Machine-learning estimates, not calculations

ML-predicted HSE06 run on α-quartz SiO2 (P3221), first-neighbour pair formed by Sb on the Si sublattice and Nb occupying one Si site finished: defect-pair binding energy for Nb_Si(+1) + Sb_Si(+1) → Nb_Si–Sb_Si(+2) = -0.73 eV
ML-predicted HSE06 run on zinc-blende InP, F on P's site next to N on P's site finished: complex binding energy for total charge +1 = 0.31 eV
surrogate HSE06 run on c-Si, Cr at an interstitial site paired with As at a site normally held by Si at nearest-neighbour distance finished: binding energy (positive if they attract) (As_Si(+1) + Cr_i(0) + e⁻ → As_Si–Cr_i(0)) = 0.16 eV
surrogate HSE06 run on β-Ga2O3, Mo occupying one Ga site with one Hf atom in place of a host Ga atom as its nearest neighbour (remark: shallow levels aren't counted) finished: +3/+2 ionization level above the VBM = 1.69 eV